# Predictions of a model fitted to DFT for known or invented materials

BaZrSe2S (P4/mmm) by ML-r²SCAN+rVV10 -> cohesive energy including spin-orbit coupling 5.25 eV per atom
AgBa$_{2}$BTe$_{2}$Se$_{6}$ (No. 6) by ML-r²SCAN+rVV10 -> cohesive energy including spin-orbit coupling 3.74 eV per atom
Ni5Cu2Sn (I4/mmm) by ML-r2SCAN meta-GGA -> cohesive energy including spin-orbit coupling 4.24 eV per atom
Sc$_{6}$PtTe$_{3}$S$_{2}$ (No. 12) by ML-r2SCAN meta-GGA -> cohesive energy including spin-orbit coupling 5.02 eV per atom
V$_{2}$SrNa$_{2}$O$_{7}$ (No. 139) by ML-r2SCAN meta-GGA -> cohesive energy including spin-orbit coupling 5.45 eV per atom
Cu$_{4}$Mg$_{3}$ (No. 148) by ML-r2SCAN meta-GGA -> cohesive energy including spin-orbit coupling 3.04 eV per atom
Y3Sc3SiGe (Pnma) by ML-r2SCAN meta-GGA -> cohesive energy including spin-orbit coupling 4.63 eV per atom
Ag$_{8}$In$_{2}$Ni (No. 12) by ML-r2SCAN meta-GGA -> cohesive energy including spin-orbit coupling 2.93 eV per atom
WOs$_{2}$Ca$_{6}$Sr$_{3}$N$_{9}$ (No. 63) by ML-r2SCAN meta-GGA -> cohesive energy including spin-orbit coupling 4.98 eV per atom
Sr4Ru3 (C2/m) by ML-r2SCAN meta-GGA -> cohesive energy including spin-orbit coupling 3.58 eV per atom
CrTi$_{17}$Li$_{2}$Te$_{6}$O$_{19}$ (No. 14) by ML-r2SCAN meta-GGA -> cohesive energy including spin-orbit coupling 5.87 eV per atom
AlNOF$_{4}$ (No. 4) by ML-r²SCAN+rVV10 -> cohesive energy including spin-orbit coupling 4.66 eV per atom
In4Br7 (R-3m) by ML-r²SCAN+rVV10 -> cohesive energy including spin-orbit coupling 2.58 eV per atom
Tl$_{2}$O$_{2}$BrN (No. 25) by ML-r²SCAN+rVV10 -> cohesive energy including spin-orbit coupling 3.02 eV per atom
Hf$_{30}$TaSiB$_{3}$Pt$_{18}$ (No. 111) by ML-r2SCAN meta-GGA -> cohesive energy including spin-orbit coupling 6.70 eV per atom
Sr$_{3}$SbBO$_{3}$ (No. 194) by ML-r2SCAN meta-GGA -> cohesive energy including spin-orbit coupling 5.44 eV per atom
Bi$_{7}$As$_{4}$N$_{8}$O$_{12}$ (No. 1) by ML-r2SCAN meta-GGA -> cohesive energy including spin-orbit coupling 3.63 eV per atom
Nb$_{2}$RaFr$_{2}$O$_{7}$ (No. 157) by ML-r2SCAN meta-GGA -> cohesive energy including spin-orbit coupling 5.67 eV per atom
AuAgZn$_{3}$Ti$_{3}$ (No. 148) by ML-r2SCAN meta-GGA -> cohesive energy including spin-orbit coupling 3.33 eV per atom
Sr4SmBi3Te3Se9 (P212121) by ML-r²SCAN+rVV10 -> cohesive energy including spin-orbit coupling 3.73 eV per atom
Bi$_{12}$In$_{3}$DyCa$_{16}$Sr$_{8}$ (No. 5) by ML-r2SCAN meta-GGA -> cohesive energy including spin-orbit coupling 2.92 eV per atom
Mg4HfNb3N8 (R-3m) by ML-r2SCAN meta-GGA -> cohesive energy including spin-orbit coupling 5.73 eV per atom
SnNi$_{2}$Te$_{3}$ (No. 164) by ML-r2SCAN meta-GGA -> cohesive energy including spin-orbit coupling 3.28 eV per atom
Mn$_{10}$Sb$_{3}$As$_{3}$Ir$_{4}$Rh$_{6}$ (No. 129) by ML-r2SCAN meta-GGA -> cohesive energy including spin-orbit coupling 4.49 eV per atom